# Values estimated by a neural network

HfCo2I2Cl6 [P212121] | ML-r2SCAN+U+rVV10 | effective mass of a hole (m*h) 4.4 m₀
LiAgMoO₄ [Pnma] | ML-DFT-r2SCAN | effective mass of a hole (m*h) 3.17 m₀
FrTe2As2S2 [P-31m] | ML-r2SCAN+rVV10 | effective mass of a hole (m*h) 0.73 m₀
Ca₂NbWN₅ [Cmc2₁] | ML-DFT-r2SCAN | effective mass of a hole (m*h) 1.78 m₀
NaGa7Hg5C4O22 [P-1] | ML-DFT-r2SCAN | effective mass of a hole (m*h) 5.3 m₀
ordered Ba₀.₅Sr₀.₂₅Ca₀.₂₅Te [P2/m] | ML-r2SCAN+rVV10 | effective mass of a hole (m*h) 0.67 m₀
YMgGaO₄ [Pnma] | ML-DFT-r2SCAN | effective mass of a hole (m*h) 3.01 m₀
BeGeP2 [I-42d] | an ML model of a calculation of effective masses (r2SCAN on HSE06's structure, without spin-orbit coupling) | avg. mh* 0.40 m₀
K₂V₃O₈ [P1̄] | ML-r2SCAN+U | effective mass of a hole (m*h) 8.7 m₀
CsLi₃ZnSb₂ [P1̄] | ML-r2SCAN+rVV10 | effective mass of a hole (m*h) 0.51 m₀
C₁₆H₁₄ [Pmc2₁] | ML-r2SCAN+rVV10 | effective mass of a hole (m*h) 4.6 m₀
Cs2LiFeF6 [P213] | ML-r2SCAN+U | effective mass of a hole (m*h) 25.9 m₀
Cd₂(NH₃)F₄ [R3̄m] | ML-r2SCAN+rVV10 | effective mass of a hole (m*h) 2.87 m₀
C₈H₅SO₆ [C2/c] | ML-r2SCAN+rVV10 | effective mass of a hole (m*h) 5.9 m₀
Tl₂PbThS₄ [P2/m] | ML-r2SCAN+rVV10 | effective mass of a hole (m*h) 0.37 m₀
NdNbBi₃BrO₈ [P1̄] | ML-DFT-r2SCAN | effective mass of a hole (m*h) 2.19 m₀
elpasolite cesium sodium yttrium chloride | ML-r2SCAN+rVV10 | effective mass of a hole (m*h) 2.42 m₀
CaSn₂GeSe₃S₃ [Pnma] | ML-DFT-r2SCAN | effective mass of a hole (m*h) 1.14 m₀
KPr₆Th₃BiS₁₇ [C2/m] | ML-r2SCAN+rVV10 | effective mass of a hole (m*h) 2.31 m₀
Ta₂Mn₃CuAs₂O₁₄ [P1̄] | ML-r2SCAN+U | effective mass of a hole (m*h) 6.6 m₀
Sr₄Mg₄Sb₃AsF₄ [P1̄] | ML-DFT-r2SCAN | effective mass of a hole (m*h) 0.63 m₀
Ba₄Mn₃Mo₉S₂₂ [P2/c] | ML-DFT-r2SCAN | effective mass of a hole (m*h) 3.9 m₀
C17H14AuClN2 [P-1] | ML-r2SCAN+rVV10 | effective mass of a hole (m*h) 7.6 m₀
Hg₂In₄O₂S₅Cl₂ [Pm] | ML-r2SCAN+rVV10 | effective mass of a hole (m*h) 1.49 m₀
YbH₂₆C₂₀N₄O₁₀F [Pc] | ML-r2SCAN+rVV10 | effective mass of a hole (m*h) 11.0 m₀
Bi₅GaSi₆O₂₁ [P1] | ML-DFT-r2SCAN | effective mass of a hole (m*h) 2.95 m₀
Rb3Sn2Cl7 [I4/mmm] | ML-r2SCAN+rVV10 | effective mass of a hole (m*h) 0.217 m₀
MnPdF₅ [C2/c] | ML-r2SCAN+U | effective mass of a hole (m*h) 1.40 m₀
C5H6OSe [P212121] | ML-r2SCAN+rVV10 | effective mass of a hole (m*h) 4.7 m₀
Rb2BrClF8 [Immm] | ML-DFT-r2SCAN | effective mass of a hole (m*h) 9.3 m₀
Rb₂HgCl₂F₂ [Pbam] | ML-DFT-r2SCAN | effective mass of a hole (m*h) 3.6 m₀
CdAlIO₆ [P3̄1c] | ML-DFT-r2SCAN | effective mass of a hole (m*h) 5.0 m₀